LaHf₃N₅ in Cmcm, carriers: electrons by ML-HSE06 with spin-orbit coupling where it matters, over all directions -> conduction-band effective mass 0.47 mₑ
TmTlO₃ in P-62c by ML-r²SCAN+U -> conduction-band effective mass 0.34 mₑ
CsBe(SCN)₃ in P2₁/c by ML-r²SCAN -> conduction-band effective mass 4.8 mₑ
B₆H₆Cl₂FeN₂O₂ in C2/c by ML-r²SCAN+rVV10 -> conduction-band effective mass 17.0 mₑ
ErPtP₂Se₆ in P-31c by ML-r²SCAN+rVV10 -> conduction-band effective mass 1.46 mₑ
LaAlTeO₆ in P-31c by ML-r²SCAN -> conduction-band effective mass 0.79 mₑ
Ni(BF₄)F in P4/n by ML-r²SCAN+U -> conduction-band effective mass 33 mₑ
PNTe in P-1 by ML-r²SCAN -> conduction-band effective mass 0.70 mₑ